Estimates, from a fitted model

Columns: ML-estimated band gap energy [eV]; ML-estimated bulk modulus [gigapascals]; ML-estimated formation enthalpy [eV per atom]; ML-estimated high-frequency dielectric constant; ML-estimated total thermal conductivity [W/(m K)]
ZrGe3Sb3N2O9 = 3.36 56 -1.63 4.3 2.45
Cd0.1Ge0.9Se = 1.27 33.1 -0.29 13 0.84
HgBr0.08I0.92 = 2.22 16.1 -0.32 6.2 0.399
Mg0.5Hg0.5F2 = 5.46 85 -2.67 2.3 1.95
InPdBiS4 = 1.10 49.4 -0.52 10 1.12
Sr0.95Ca0.05CuSF = 3.11 75 -2.31 4.7 1.58
Sn2SbS1.3Se0.7I3 = 1.56 20.7 -0.39 9 0.460
La1.98Nd0.02AlCrO6 = 3.36 182 -3.43 4.5 3.89
NaYMgTeO6 = 4.19 131 -2.52 3.3 2.84
Ca1.8Sr0.2MgSi2O7 = 6.97 102 -3.36 2.7 2.19
Te0.92O0.08I4 = 1.22 10.2 -0.09 7.6 0.443
Al0.77Ga0.23AgTe2 = 1.93 43.0 -0.41 7.5 0.86
La0.92B0.08OBiS2 = 1.03 63 -1.82 12 1.52
Ba3As3ClO10 (Pca21, No. 29) = 4.88 59 -2.37 2.9 1.72
Yb2SO6 = 3.77 123 -2.86 3.4 4.18
BaPrRbS3 = 3.44 39.2 -2.18 4.5 1.45
Ag7.69Cu0.31SnSe6 = 0.80 47.6 -0.22 10 0.266
Ca2CdOsO6 = 0.78 150 -2.14 7.0 2.40
Dy2Ti5O13 = 3.34 162 -3.47 5.0 2.23
Ba3InClO4 = 3.84 65 -2.70 3.7 1.51
Sm0.6La1.4Ti2O7 = 3.53 152 -3.63 5.0 1.31
Lu0.9985Y0.0015ScO3 = 5.89 179 -3.91 4.2 3.15
Te0.9W0.1P2N4O14 (P-1, No. 2) = 3.30 15.2 -0.94 2.8 2.49
Ba0.2Sr0.8ZrO3 = 5.33 152 -3.68 4.1 3.43
SrHI0.9Br0.1 = 4.35 22.3 -1.39 4.2 1.26
Cd0.1Ba0.9Cu2SnSe4 = 1.57 43.7 -0.81 7.6 0.76
Sr3P2(SeO4)4 = 4.96 48.9 -2.13 3.0 1.48
Ba4Cr3O10 (Pbam, No. 55) = 1.06 100 -2.70 5.0 1.63
Cs2NaYbBr6 double perovskite = 3.26 17.7 -2.12 2.9 0.73
NaYb(NbS3)2 = 0.80 62 -1.49 10 1.49
Li2Cd3(SeS3)4 = 2.28 26.7 -0.42 5.9 0.95
Si0.166Sn0.664V0.155S2 = 1.77 25.4 -0.59 6.4 1.50